Output of a DFT surrogate for real and hypothetical materials:

H₂₂C₈BrN₂O₃ (No. 2) by ML-r2SCAN+rVV10 → valence-band hole effective mass 16.8 m_e
W₃MoO₈ (No. 187), neutral tungsten vacancy, W-rich conditions by ML-r2SCAN+rVV10 → formation energy E_f 2.93 eV
KZn2(HPO4)(PO4) (P-1), (001) surface by ML-r²SCAN → E_surf 0.36 J/m^2
amorphous ZrO₂ with a crystalline Y₃ScN₄ metal gate, with 2 O/nm² at the interface by ML-r²SCAN (remark: a learned potential made the glass) → unrelaxed W_sep 4.04 J/m^2
Ta₅VMo₆ (No. 71) by ML-r²SCAN → E_form -0.15 eV per atom
Ba2CoTeO6 (C2/m) by ML-r2SCAN+U → electron band mass 0.49 m_e
defect chalcopyrite MgGa₂Se₄ by ML-HSE → high-frequency dielectric constant 5.70
Rb₂MnTeO₆ (No. 163) by ML-r2SCAN+U → valence-band hole effective mass 11.9 m_e